CrVP2O8F2 (#2), absolute temperature 300 K by ML-r2SCAN+U → median speed (heat carriers) 3.67 km/s
GdSmSrTe2Se2 (#2), absolute temperature 300 K by ML-r2SCAN+rVV10 → median speed (heat carriers) 1.70 km/s